ML estimates for possibly hypothetical materials

[ML-r2SCAN] Ca2Cu2Pt4Sn (I4/mmm): mean interband ε2 from 800 to 2500 nm = 34.0
[ML-r2SCAN] Mn2Co2RhIrHf2 (P4/mmm): colour CIELAB (L*) = 74.7